Estimates for ideal, clean interfaces

{"compound": "GeTe (11-20) (R3m)/SrZrO3 (010) (Pnma) stack", "method": "ML-r2SCAN+rVV10", "W_sep [J/m^2]": 0.67}
{"compound": "FePt (100) (P4/mmm)/Ni3P (110) (I-4) stack", "method": "ML-r2SCAN+rVV10", "W_sep [J/m^2]": 3.34}
{"compound": "Ag (111) (Fm-3m)/PdS2 (001) (Pbca) stack", "method": "ML-r2SCAN+rVV10", "remark": "this method failed a lab check: work of separation", "W_sep [J/m^2]": 0.9}
{"compound": "PrScO3 (101) (Pnma)/ZnCr2O4 (100) (Fd-3m) stack", "method": "ML-r2SCAN+rVV10", "W_sep [J/m^2]": 2.75}
{"compound": "Mo(110) on KTaO3(110) (cubic perovskite structure)", "method": "ML-r2SCAN+rVV10", "remark": "this method failed a lab check: a work of adhesion's change between two substrates", "W_sep [J/m^2]": 1.59}
{"compound": "CdTe (100) (F-43m)/ZrO2 (11-1) (P21/c) stack", "method": "ML-r2SCAN+rVV10", "W_sep [J/m^2]": 0.42}
{"compound": "NiSb (10-10) (P63/mmc)/Ag (111) (Fm-3m) stack", "method": "ML-r2SCAN+rVV10", "W_sep [J/m^2]": 1.38}
{"compound": "Al (111) (Fm-3m)/TaAs (103) (I41md) stack", "method": "ML-r2SCAN+rVV10", "W_sep [J/m^2]": 1.57}
{"compound": "Hf2Si (001) (I4/mcm)/BP (100) (F-43m) stack", "method": "ML-r2SCAN+rVV10", "remark": "this method failed a lab check: work of separation", "W_sep [J/m^2]": 4.96}
{"compound": "NbSi2 (10-10) (P6222)/YB12 (110) (Fm-3m) stack", "method": "ML-r2SCAN+rVV10", "W_sep [J/m^2]": 3.45}
{"compound": "NiB (110) (Cmcm)/Y2BiO2 (103) (I4/mmm) stack", "method": "ML-r2SCAN+rVV10", "W_sep [J/m^2]": 1.95}
{"compound": "Cmcm CaTi2O4(010) on Fm-3m NaF(100)", "method": "ML-r2SCAN+rVV10", "remark": "this method failed a lab check: work of separation", "W_sep [J/m^2]": 0.95}